Estimates, from a fitted model

Columns: ML-estimated volume per atom [Å³]; ML-estimated enthalpy of formation [eV per atom]; ML-estimated shear modulus [GPa]
Sr3In(BO3)3 12.36 -2.94 45.0
Mg2La5SiAs2 28.5 -0.92 31.6
La₃Cu₃As₄ 21.2 -1.07 47.8
CoB₂H₆F₂ 9.01 -0.77 10.8
Sm₄AlSbS₉ 22.5 -1.82 30.2
LiBa3Nb2S9 24.1 -1.69 23.6
Cmcm Nd2Zn5P 19.30 -0.63 49.1
CsH₂Nb₂S₈Sc 23.0 -1.12 14.2
LaNb₂KO₇ 14.62 -3.10 51
Ni₉Mo₅Ba₆O₃₀ 12.89 -2.13 49.7
Ca2CoP2O8 12.44 -2.84 35.3
monoclinic CN₄As₃F₇ (P2₁/c) 15.25 -0.99 6.7
H₉PdI₂N₇ 12.59 0.04 6.3
H20N2O20P4Sr3 9.91 -1.71 17.4
Li₄SrAlH₃N₄ 9.99 -0.83 42.1
Cu10S4Br3 17.82 -0.35 19.8
Ba4Nd2Cu6O13 14.20 -2.11 57
EuLi₂C₂O₆ 11.04 -2.27 33.0
HfWN₂ 11.03 -1.19 196
Ge2MoO7 12.80 -1.86 45.3
KNd₂CuBa₄ 48.6 -0.05 6.0
Li2Ni3 11.86 -0.06 37.8
KPrPdSe₂O₇ 16.06 -1.75 19.8
Mg₃Cr₂Ge₃O₁₂ 10.39 -2.48 81
Cd₄P₃HO₁₂ 12.08 -2.07 33.9
Li₃AuO₂ 11.43 -1.54 32.4
Ca₂NiO₂F₂ 12.35 -3.09 57
hexagonal RbEu₃F₉.₂₅Cl₀.₇₅ (P6₃mc) 15.50 -3.83 25.8
CaZnC 16.69 -0.22 55
LuNi₆Ge₆ 13.75 -0.43 73
LiVCoSe4 20.0 -0.75 17.3
In₂H₁₀C₅O₄N₂F₆ 10.49 -1.07 8.9